Surrogate-model predictions

Task: estimate the estimated HSE06 result for a nearest-neighbor pair of an extra, interstitial C atom and Sr replacing a Si atom in zircon, ZrSiO4 (remark: shallow levels aren't counted).
Answer: +2/0 level, VBM-referenced 3.31 eV

Task: estimate the surrogate HSE06 result for a Si atom occupying an O site beside substitutional Nb on the Zr sublattice in monoclinic ZrO2 (remark: shallow levels aren't counted).
Answer: (+5/+3) level measured from the valence band maximum 2.45 eV

Task: estimate the estimated HSE06 result for the 1NN complex of Sc substituting for Mg with one Co atom in an interstitial position in rock-salt MgO (remark: shallow levels aren't counted).
Answer: position of the 0/-1 level above the VBM 6.5 eV

Q: What does ML-estimated HSE06 give for the Al_Hf-Si_O pair in hafnon, HfSiO4?
A: The reaction energy gain for Al_Hf(-1) + Si_O(+2) → Al_Hf–Si_O(+1) is 2.63 eV.

Task: estimate the ML-predicted HSE06 result for the Co interstitial with charge +3 in orthorhombic Si2N2O.
Answer: long-range migration barrier 0.58 eV

Q: What does ML-HSE06 give for an arsenic atom occupying a silicon site beside arsenic at a carbon site in 4H-SiC (remark: shallow levels aren't counted)?
A: The +1/0 ionization level above the VBM is 2.65 eV.

Q: What does estimated HSE06 give for a nearest-neighbor pair of an O interstitial and a Zn_Ge substitution in diamond-cubic Ge (space group Fd-3m) (remark: shallow levels aren't counted)?
A: The E(0/-1) − E_VBM is 0.08 eV.

Task: estimate the estimated HSE06 result for Cl occupying one N site and Ca at a site normally held by B on neighbouring sites in cubic BN (remark: shallow levels aren't counted).
Answer: ε(0/-1) referenced to the valence band edge 5.51 eV

Task: estimate the estimated HSE06 result for a pair made of vanadium at an interstitial site and Ge replacing Ga in GaP.
Answer: binding energy (n-type limit, EF = Ec, > 0 is attractive) 0.36 eV

Q: What does estimated HSE06 give for an Al_Hf substitution next to Sc substituting for Zr in HfZrO4 (space group Pc) (an ordered alloy) (remark: shallow levels aren't counted)?
A: The transition level above valence band (0/-2) is 1.48 eV.

Q: What does surrogate r2SCAN give for interstitial lutetium diffusion in CaF2 (space group Fm-3m) (fluorite-type, charge +3)?
A: The activation energy for migration is 2.95 eV.

Task: estimate the ML-estimated HSE06 result for P on W's site next to Ti on W's site in 2H-WSe2.
Answer: charge-conserving binding energy for P_W(-1) + Ti_W(-1) → P_W–Ti_W(-2) -0.16 eV

Task: estimate the ML-estimated r2SCAN result for vacancy-assisted N on As sites (with V_As) [+3] in AlAs (space group F-43m) (zinc-blende).
Answer: hopping barrier for long-range diffusion 2.26 eV

Task: estimate the ML-predicted HSE06 result for a single Sn atom replacing Si paired with the Br-on-Si substitution at nearest-neighbour distance in diamond cubic Si (space group Fd-3m).
Answer: binding energy with pair and constituents neutral 0.33 eV

Task: estimate the ML-r2SCAN result for In atom at an interstitial site in charge state +3 in ZnO (wurtzite).
Answer: migration barrier 1.12 eV

Q: What does ML-HSE06 give for a Ni_i interstitial beside S substituting for N in wurtzite GaN (space group P63mc)?
A: The binding energy (positive if they attract) (Fermi level at the conduction band's bottom) is 0.05 eV.

Q: What does ML-predicted HSE06 give for substitutional In on the Hf sublattice next to P at a Hf site in monoclinic HfO2 (space group P21/c)?
A: The energy lowering upon pairing, In_Hf(-1) + P_Hf(+1) → In_Hf–P_Hf(0) is 0.52 eV.

Task: estimate the ML-HSE06 result for migration of interstitial Cr in Al2O3 (space group C2/m) (θ-phase, charge +2).
Answer: migration barrier 0.73 eV

Task: estimate the estimated HSE06 result for a nearest-neighbor pair of a Fe_i interstitial and a bromine atom occupying a nitrogen site in wurtzite AlN (remark: shallow levels aren't counted).
Answer: (+3/+2) level measured from the valence band maximum 2.02 eV

Q: What does ML-predicted HSE06 give for a Be atom occupying a Sn site next to La at a Sn site in rutile SnO2?
A: The binding energy of the neutral pair is 1.94 eV.

Q: What does ML-r2SCAN give for interstitial W diffusion in ZnSe (space group F-43m) (zinc-blende, charge 0)?
A: The migration barrier is 1.03 eV.

Q: What does ML-estimated HSE06 give for Ca replacing a W atom next to a H atom at an interstitial site in 2H-WS2 (space group P63/mmc)?
A: The stabilization energy of the pair in Ca_W(-1) + H_i(+1) → Ca_W–H_i(0) is 1.35 eV.

Q: What does ML-estimated HSE06 give for a complex of substitutional Ge on the In sublattice and La substituting for In in bixbyite In2O3 (space group Ia-3)?
A: The binding energy of the pair in charge state +1 is 0.2 eV.

Task: estimate the ML-HSE06 result for a H_i interstitial beside tantalum replacing a lanthanum atom in rhombohedral LaAlO3 (space group R-3c).
Answer: association energy for Ta_La(0) + H_i(-1) → Ta_La–H_i(-1) 0.75 eV